Properties predicted by machine learning for materials that may not exist

With ML-r2SCAN+rVV10, we obtain for amorphous In60Zn26Zr14 oxynitride with 50% N (remark: a learned potential made the glass) an E-modulus of 105 GPa.
With ML-DFT-r2SCAN, we obtain for amorphous Ge32P35Te33 (remark: a learned potential made the glass) a dielectric constant κ (static) of 24.5.